All values below are estimates from a machine-learned model of what the named method would give, not calculations or measurements. Some random noise has been added.

The short answer is that the estimated r2SCAN+rVV10 impurity-modified work of separation for an interface holding an amount of oxygen equivalent to 0.25 ML between nickel(111) and N-terminated tantalum nitride (11-21) (ε-TaN structure) (remark: this method has passed no lab check, and failed one on pairs that react) is about 1.8 J/m2.
[estimated r2SCAN meta-GGA] The bulk-to-interface segregation energy for rhodium germanide on germanium(001) with the selenium-on-Ge substitution at the interface (remark: an idealized interface) is -2.56 eV.
Estimated r2SCAN meta-GGA puts the best-site segregation energy for an extra cobalt atom between lattice sites at the interface between La5Si3 and SiGe(001) (remark: an idealized interface) at -2.7 eV.
For Sb on O's site next to vanadium on Sn's site in alpha-SnO (P4/nmm), the binding energy (positive if they attract) (between neutral defects) at the estimated HSE06 hybrid DFT level of theory is 0.7 eV.
[estimated r2SCAN meta-GGA] The best-site segregation energy for one tin atom in place of a host Ge atom located at the germanium(001)/trimolybdenum silicide (A15) boundary (remark: an idealized interface) is -0.6 eV.
The estimated r2SCAN meta-GGA interfacial segregation energy for TaPt2 on silicon(001) with an interstitial scandium atom at the interface (remark: an idealized interface) is -2.4 eV.
For an interstitial chlorine atom at an interface site in the antimony/SiGe(110) stack (remark: an idealized interface), the estimated r2SCAN meta-GGA dopant segregation energy is -3.2 eV.
Estimated r2SCAN meta-GGA dopant segregation energy (positive if the dopant prefers the semiconductor interior to every interface site) for a single gold interstitial placed at the Y3Si5-on-germanium(110) interface (remark: an idealized interface): about -3.56 eV.
At the estimated r2SCAN meta-GGA level, the energy of segregation (dopant at the optimal interface site minus dopant in the semiconductor) for a single palladium interstitial at the interface of germanium(111) with an overlayer of palladium silicide (remark: an idealized interface) is -1.70 eV.
For reference, the estimated HSE06 hybrid DFT overall binding energy for a vacancy whose nearest neighbours include two P and one N in Ge (remark: all defects neutral) is 4.30 eV.
Our estimated r2SCAN meta-GGA estimate of the interface segregation energy (referenced to the dopant inside the semiconductor, negative if the best interface site attracts it) for interstitial fluorine at the silicon(001) face beneath a layer of Ti3Au (relaxed from COD 1510314) (remark: an idealized interface) is -2.1 eV.
At the estimated r2SCAN+rVV10 level, the relaxed work of separation for a layer of titanium(0001) on a substrate of Sr-terminated strontium hafnate (010) (orthorhombic perovskite type) with 8.5e14 boron atoms per square centimetre sandwiched between them (remark: this method failed a lab check: a work of adhesion's change between two substrates) is about 1.8 J/m2.
Note on a film of gallium(010) on silicon carbide (11-20) (4H structure) with 1.88 ML of magnesium at the interface (remark: not checked against measurements): relaxed separation energy per unit area with estimated r2SCAN meta-GGA is 1.55 J/m2.
In the estimated HSE06 hybrid DFT description of a vacancy whose nearest neighbours include one In in Si with the fluorine interstitial attached, the neutral-interstitial binding energy is about 2.5 eV.
The predicted work of separation (relaxed, with the impurity staying on whichever surface gives the lower energy) for the interface between gold(111) and hafnium nitride (110) (rock salt type) containing oxygen at 1/4 monolayer coverage (remark: this method has passed no lab check, and failed one on pairs that react), using estimated r2SCAN+rVV10, is 1.41 J/m2.
The entry for the Ni3Ge (Cu3Au type)/silicon(001) heterointerface hosting the aluminum-on-Si substitution (remark: an idealized interface) records the estimated r2SCAN meta-GGA minimum segregation energy (interface minus semiconductor interior, at the most favourable site) as -1.45 eV.
Density functional theory with estimated HSE06 hybrid DFT puts the binding energy (positive if they attract) (between neutral defects) for a nearest-neighbor Li_{i}–La_{Si} pair in diamond cubic Si (#227) at 1.93 eV.
